Surrogate-model predictions

When vanadium interstitial migration in 4H-SiC [P6_3mc] (q = +3) is calculated with surrogate hybrid DFT (HSE06), the migration barrier is 2.91 eV.